Properties predicted by machine learning (not simulated directly)

Task: estimate the ML-r2SCAN result for ordered RbAl0.875In0.125HgSe3 (space group Pc, no. 7) (at 300 K).
Answer: isotopically pure lattice thermal conductivity 0.26 W/(m K)

Task: estimate the ML-r²SCAN+U result for CuMoO3F2 (space group P21/m, no. 11).
Answer: formation energy from the elements -1.9 eV atom⁻¹

Q: What does ML-r2SCAN give for LaSc3N4 (space group P2/c)?
A: The high-frequency relative permittivity is 11.

Task: estimate the ML-HSE06 result for a-Si0.82Ti0.18ON0.667 (remark: a learned potential made the glass).
Answer: predicted energy gap including band tails 3.0 eV

Task: estimate the ML-r²SCAN+U and HSE06 result for KAu(NO3)4 (space group P21/c).
Answer: high-frequency relative permittivity 2.5

Q: What does ML-r2SCAN give for an amorphous SiO2/HfO2 gate stack with 50% Ho–50% Nb oxide dipole layer (remark: a learned potential made the glass; this method failed a lab check; the HfO2 is largely crystalline)?
A: The V_th shift is -0.15 V.

Task: estimate the ML-r²SCAN with hybrid band edges result for the amorphous Al0.9Nb0.1O1.6/MoS2 monolayer interface (remark: a learned potential made the glass; this method failed a lab check).
Answer: ΔE_c (Al0.9Nb0.1O1.6 minus MoS2) 1.9 eV

Task: estimate the ML-r²SCAN+U and HSE06 result for NiC4O4·6H2O (space group P21/c, no. 14).
Answer: high-frequency relative permittivity 2.5

Task: estimate the ML-r2SCAN result for ThCo4Ru5PbW (space group R3m, no. 160).
Answer: bulk modulus 191 GPa

Task: estimate the ML-HSE06 result for AgV2Te4 (silver vanadium telluride) (space group I41/amd, no. 141).
Answer: predicted VBM–CBM gap 0.0 eV

Q: What does ML-r2SCAN give for an intermetallic ZrCrAl(133) slab (space group Amm2, no. 38)?
A: The surface energy γ is 1.9 J/m^2.

Task: estimate the ML-HSE06 result for C4H4O4 (space group Pc, no. 7) (remark: without LO-TO splitting).
Answer: highest phonon wavenumber at q = 0 (without LO–TO splitting) 3338 cm-1

Q: What does ML-r2SCAN give for CsGaMo2O8 (cesium gallium molybdenum oxide) (space group P-3m1, no. 164)?
A: The valence-band hole effective mass is 4 m_e.

Task: estimate the ML-r2SCAN result for intermetallic Sr2RhPtSn4 (space group Amm2, no. 38).
Answer: unscreened plasma frequency 4.3 eV

Task: estimate the ML-HSE06 result for a-(Y2O3)0.432(SiO2)0.4(Ta2O5)0.168 (remark: a learned potential made the glass).
Answer: predicted energy gap including band tails 5.2 eV

Q: What does ML-HSE06 give for a-Ga8Sb40Se35S17 (at.%) (remark: a learned potential made the glass)?
A: The predicted electronic band gap ignoring tail states is 1.8 eV.

Q: What does ML-r2SCAN give for an amorphous SiO2/HfO2 gate stack with 50% B–50% Sn oxide dipole layer (remark: a learned potential made the glass; this method failed a lab check; the HfO2 is largely crystalline)?
A: The V_th shift is -0.08 V.

Task: estimate the ML-r²SCAN with HSE06 band edges result for the V_N defect in BaCN2 (barium cyanamide) (space group R-3m, no. 166) (in the growth that favours it most) (remark: further charges may be stable).
Answer: formation energy with the Fermi level at midgap 0.0 eV

Q: What does ML-r2SCAN give for CdSn2GeSe4 (space group R3m, no. 160)?
A: The bulk modulus is 41 GPa.

Task: estimate the ML-PBEsol result for Al4As3Se (space group P-6m2).
Answer: formation energy from the elements -0.4 eV atom⁻¹

Q: What does an ML model of a dielectric-dependent hybrid+SOC give for KTaO3/LaAl0.5Y0.5O3, (001) orientation, at the in-plane lattice constant of KNbO3 (remark: this method failed a lab check)?
A: The ΔE_c (LaAl0.5Y0.5O3 relative to KTaO3) is 3.0 eV.

Q: What does ML-r²SCAN+rVV10 give for a two-layer TaNiS5 slab (remark: this method failed a lab check)?
A: The work of adhesion is 0.33 J/m^2.

Task: estimate the ML-r2SCAN result for CaLaTe2As3Se4 (space group Pmn21).
Answer: formation energy from the elements -0.9 eV atom⁻¹

Q: What does ML-HSE06 give for LaCuZr2N4 (lanthanum copper zirconium nitride) (space group Cmcm, no. 63)?
A: The predicted VBM–CBM gap is 0.6 eV.